Estimates for ideal, clean interfaces

Compound, Theory, Remark, Work of interfacial separation [J m-2]
orthorhombic TaIrTe₄ (001) deposited on orthorhombic Ag₃PS₄ (010), surrogate r2SCAN+rVV10, this method failed a lab check: work of separation, 0.4